Estimated by a model fitted to DFT

Calculations on CoAl(111) [Pm-3m]/NdHg(110) [Pm-3m] with ML-estimated r²SCAN+rVV10 yield an interfacial work of separation of 3.23 J m⁻².
With ML-estimated r²SCAN+rVV10, we obtain for Pm-3n V3Sb(110) on Pm-3m KMgF3(110) (remark: this method failed a lab check: work of separation) an interfacial work of separation of 0.98 J m⁻².
With ML-estimated r²SCAN+rVV10, we obtain for Fm-3m Ir(111) on Pm-3m HfRu(110) an interfacial work of separation of 5.2 J m⁻².
With ML-estimated r²SCAN+rVV10, we obtain for LaGa2(0001) [P6/mmm]/AgGaTe2(101) [I-42d] (remark: this method failed a lab check: work of separation) an interfacial work of separation of 2.04 J m⁻².
Calculations on CaI2(0001) [P-3m1]/Y3TaO7(110) [C2221] with ML-estimated r²SCAN+rVV10 yield an interfacial work of separation of 0.28 J m⁻².
Calculations on ThSe(100) [Fm-3m]/SrHfO3(101) [Pnma] with ML-estimated r²SCAN+rVV10 (remark: this method failed a lab check: work of separation) yield an interfacial work of separation of 1.46 J m⁻².
Calculations on Al4CO4(110) [Cmc21]/P(010) [Cmce] with ML-estimated r²SCAN+rVV10 yield an interfacial work of separation of 0.23 J m⁻².
Calculations on Im-3m Ta(110) on P63mc Ru7B3(10-10) with ML-estimated r²SCAN+rVV10 yield an interfacial work of separation of 5.61 J m⁻².